Estimated by a model fitted to DFT

Compound  Space group  Case  Functional  Remark  Result
HfZrO4  Pc  Sr_Hf-Zr_Hf pair, an ordered alloy  estimated HSE06  shallow levels aren't counted  depth of the -2/-3 level below the CBM 0.05 eV
Nb  Im-3m  migration of interstitial N, bcc  surrogate r2SCAN  -  migration barrier 1.29 eV
hcp Co  -  Hf on Co moving with a neighbouring V_Co  estimated r2SCAN  -  migration barrier 1.06 eV
anatase TiO2  I41/amd  I on O's site next to Sn on Ti's site  ML-predicted HSE06  -  binding energy in the neutral charge state -0.06 eV
wurtzite GaN  -  C_N-Cu_i complex  estimated HSE06  shallow levels aren't counted  ε(+2/+1) above the valence band maximum 0.16 eV
wurtzite AlN  P63mc  Mn_Al substitutional defect in the first coordination shell of a single N interstitial  ML-estimated HSE06  shallow levels aren't counted  -1/-2 level relative to the VBM 3.85 eV
HfSiO4  I41/amd  Co migration by the interstitial mechanism, zircon-type, charge +3  ML-r2SCAN  -  migration barrier 1.13 eV
polar orthorhombic HfO2  -  complex of Lu at a site normally held by Hf and substitutional Fe on the Hf site at nearest-neighbour separation  estimated HSE06  shallow levels aren't counted  0/-1 charge-state transition energy above the VBM 1.08 eV
zinc-blende InP  -  niobium atom occupying an indium site next to a Sn_In substitution  ML-estimated HSE06  -  fixed-charge binding energy (q = +3) -0.57 eV
SiGe, ordered as zinc blende (the real alloy is random)  -  phosphorus on the germanium site paired with an extra, interstitial copper atom  surrogate HSE06  -  binding energy with the Fermi level at mid-gap -0.17 eV
beta-SiC  -  In on C's site next to a vacancy of C  ML-estimated HSE06  -  binding energy (positive if they attract) (In_C(+1) + v_C(+2) → In_C–v_C(+3)) 1.33 eV
diamond-cubic Ge  -  single Te atom replacing Ge directly beside F occupying one Ge site  ML-estimated HSE06  -  stabilization energy of the pair in F_Ge(-1) + Te_Ge(+2) → F_Ge–Te_Ge(+1) 1.94 eV
zinc-blende ZnSe  F-43m  Lu on the Zn sublattice paired with a single Lu atom replacing Zn at nearest-neighbour distance  surrogate HSE06  -  energy gain upon Lu_Zn(+1) + Lu_Zn(+1) + e⁻ → Lu_Zn–Lu_Zn(+1) -0.17 eV
h-BN  P63/mmc  I replacing a N atom next to a Sr atom occupying a B site  ML-estimated HSE06  shallow levels aren't counted  CBM-referenced depth of ε(-1/-2) 0.15 eV
zircon, ZrSiO4  -  single Hf atom replacing Si immediately neighbouring a single Be interstitial  surrogate HSE06  shallow levels aren't counted  transition level for +2/0 relative to the VBM 4.85 eV
zinc-blende GaAs  -  C interstitial and a single Fe atom replacing Ga side by side  ML-HSE06  -  energy released by the reaction Fe_Ga(0) + C_i(0) → Fe_Ga–C_i(0) 0.75 eV
CaF2  Fm-3m  Cl migration by the vacancy mechanism, fluorite-type, on F's site, paired with a vacancy of F, charge +3  ML-HSE06  -  migration energy 1.84 eV
hexagonal La2O3  -  Ge_La-Mn_i pair  surrogate HSE06  shallow levels aren't counted  transition level above valence band (-2/-3) 4.65 eV
α-SnO  -  interstitial H atom immediately neighbouring one Hf atom in place of a host Sn atom  ML-HSE06  -  binding energy for E_F pinned at the conduction band's bottom 0.15 eV
In0.5Ga0.5As, with In and Ga in alternate (001) planes (the real alloy is mostly random)  -  Na interstitial immediately neighbouring one Mn atom in an interstitial position  ML-HSE06  -  binding energy evaluated at the valence band's top -0.37 eV
B3 AlAs  -  Hf substituting for Al beside substitutional Ge on the Al sublattice  ML-HSE06  shallow levels aren't counted  +1/0 ionization level above the VBM 1.96 eV
wurtzite ZnO  -  Ti atom occupying a Zn site beside an In_Zn substitution  ML-estimated HSE06  -  charge-neutral pair binding energy -0.26 eV
α-Al2O3  -  F on O's site next to Sc on Al's site  surrogate HSE06  shallow levels aren't counted  +1/-1 level, VBM-referenced 6.97 eV
C  Fd-3m  Ag_i with charge +1, diamond-cubic  ML-predicted r2SCAN  -  migration energy 2.51 eV